- YGe2S3 (P-6, no. 174): ML-r2SCAN predicted band gap 0.00 eV
- TaN in contact with amorphous SiO2: ML-r2SCAN (remark: a learned potential made the glass) unrelaxed work of separation 1.51 J/m²
- Zn3Ca in contact with amorphous ZrO2: ML-r2SCAN (remark: a learned potential made the glass; this method failed a lab check) effective work function 3.55 eV
- a-In0.12As0.05Te0.83: ML-r2SCAN (remark: a learned potential made the glass) static dielectric constant 35.0
- K2CeAs2O6 (Fmmm): ML-r2SCAN static permittivity 13.4
- potassium trifluoromethoxide (P21/c, no. 14): ML-r2SCAN electronic permittivity 1.93
- crystalline HfMoC2 in contact with amorphous HfO2: ML-r2SCAN (remark: a learned potential made the glass) unrelaxed work of separation 1.99 J/m²
- bcc vanadium, dilute limit of Sn doping: ML-r2SCAN heat of solution from its element -0.46 eV
- NiIr4 (001) (P2/m, no. 10): ML-RPBE adsorption energy of H by RPBE -0.34 eV
- Nd5As2O10Cl (C2/m): ML-HSE06 electronic permittivity 3.95
- BeTa in contact with amorphous HfSiO4: ML-r2SCAN (remark: a learned potential made the glass; this method failed a lab check) effective work function 4.05 eV
- BaSr4Zn3IrO10 (C2/m): ML-r2SCAN shear modulus 48.1 GPa
- CdZn15Ta8N24 (P1): ML-GW (G₀W₀@r2SCAN) predicted band gap 3.58 eV
- interface between TiAl(101) and Na2O(110): ML-r2SCAN+rVV10 with HSE06 band edges electron barrier 0.00 eV
- a-Al0.41Si0.31Hf0.28O1.795: ML-r2SCAN+rVV10 (remark: a learned potential made the glass) formation energy -3.26 eV/atom
- BiFeZrO5 (P-1, no. 2): ML-r2SCAN+U predicted band gap 2.87 eV
- La4Gd4Ga2Cu (Cmm2, no. 35): ML-r2SCAN predicted band gap 0.00 eV
- LiFeCu3Ir2Pt2 (R3m, no. 160): ML-r2SCAN energy of formation -0.16 eV/atom
- InRhGe3 (I4mm, no. 107): ML-r2SCAN plasma frequency 4.41 eV
- ullmannite-type IrBiTe: ML-r2SCAN (remark: without LO-TO splitting) top optical phonon 182 cm-1
- amorphous Si85Zr12Al3 oxynitride with 46% N: ML-r2SCAN with HSE06's shift (remark: a learned potential made the glass; this method failed a lab check) predicted Tauc gap 3.87 eV
- Fm-3m NbC(100) on I41/a SrWO4(112): ML-r2SCAN+rVV10 (remark: this method failed a lab check) work of separation 0.84 J/m²
- Fm-3m Ir(110) on P-3m1 Mg3Sb2(10-11): ML-r2SCAN+rVV10 with HSE06 band edges (remark: this method failed a lab check) electron barrier 0.08 eV
- a-Ag0.2Sb0.23Se0.04S0.53: ML-r2SCAN+rVV10 (remark: a learned potential made the glass) formation energy -0.12 eV/atom